Surrogate-model predictions

## Fd-3m ZrMo2(111) on Pnnm CrB4(001)
ML-estimated r2SCAN+rVV10 results
separation work: 5.5 J m-2

## SrTl(100)/Co2MnAl(111) interface
ML-estimated r2SCAN+rVV10 results
separation work: 2.6 J m-2